Surrogate-model predictions

* wurtzite GaN, K atom at an interstitial site paired with an extra, interstitial Li atom: ML-predicted HSE06 binding energy (attraction positive) for K_i(+1) + Li_i(+1) → K_i–Li_i(+2) -0.28 eV
* orthorhombic Si2N2O, Cu on Si's site next to Se on O's site: ML-HSE06 binding energy associated with Cu_Si(-3) + Se_O(0) → Cu_Si–Se_O(-3) 0.88 eV
* 4H-SiC [P63mc], Se on Si's site next to Ti on Si's site: ML-estimated HSE06 binding energy (attraction positive) for Se_Si(+2) + Ti_Si(0) → Se_Si–Ti_Si(+2) 0.11 eV
* bixbyite Sc2O3, Al on Sc's site next to Be on Sc's site: ML-estimated HSE06 binding energy (positive if they attract) (Fermi level at mid-gap) 0.24 eV
* alpha-Al2O3 [R-3c], single Se atom replacing O in the first coordination shell of one Mn atom in place of a host Al atom: surrogate HSE06 binding energy when E_F lies at the valence band's top -1.02 eV
* diamond-cubic Ge, nearest-neighbor pair of Nb substituting for Ge and B in place of one Ge atom: estimated HSE06 binding energy (positive if they attract) (B_Ge(-1) + Nb_Ge(+1) → B_Ge–Nb_Ge(0)) 0.37 eV
* α-quartz SiO2, Ge_Si-P_Si complex: estimated HSE06 binding energy (positive if they attract) (Ge_Si(0) + P_Si(+1) → Ge_Si–P_Si(+1)) 0.09 eV
* β-Ga2O3, nearest-neighbor pair of a Cr_i interstitial and a Zr atom occupying a Ga site: estimated HSE06 binding energy of the complex formed via Zr_Ga(+1) + Cr_i(0) → Zr_Ga–Cr_i(+1) 0.15 eV
* ferroelectric orthorhombic HfO2, Al_Hf-Cu_i pair: ML-estimated HSE06 fixed-charge binding energy for Al_Hf(0) + Cu_i(+3) → Al_Hf–Cu_i(+3) 1.06 eV
* monoclinic ZrO2, Hf_Zr-K_i pair: ML-estimated HSE06 binding energy with the Fermi level at mid-gap 0.05 eV
* bulk hexagonal BN, Cl on N's site next to La on B's site: ML-predicted HSE06 binding energy (attraction positive) for Cl_N(-1) + La_B(-1) → Cl_N–La_B(-2) 2.09 eV
* bixbyite Y2O3, substitutional titanium on the yttrium sublattice paired with an extra, interstitial copper atom: surrogate HSE06 Fermi-level-dependent binding energy at mid-gap 0.34 eV
* wurtzite AlN, complex of an As_N substitution and a Be_Al substitution: estimated HSE06 binding energy evaluated at mid-gap 0.61 eV
* wurtzite ZnO [P63mc], Nb occupying one Zn site and C substituting for O side by side: estimated HSE06 complex binding energy for total charge 0 1.61 eV
* zinc-blende BAs, Zn at a site normally held by B in the first coordination shell of an interstitial N atom: ML-HSE06 binding energy evaluated at the conduction band's bottom -0.47 eV
* β-Si3N4, Nb_Si-Y_Si complex: ML-HSE06 binding energy of the complex formed via Nb_Si(0) + Y_Si(-1) → Nb_Si–Y_Si(-1) 0.27 eV